## Ta (Im-3m), dilute Ga solute
ML-r2SCAN results
solution energy E_sol (elemental solute reference): -0.4 eV

## CsRbCr10Te16 (P1)
ML-r²SCAN+rVV10 results
modulus of rigidity (G): 17 GPa

## Ti3OsB4 (Pmmm)
ML-r2SCAN results
ω_p: 3.2 eV

## ZnAl10S16 (F222), Pd on Al's site
ML-DD-RSH-CAM results
remark: further charges may be stable
(+/0) donor level above the valence band: 0.6 eV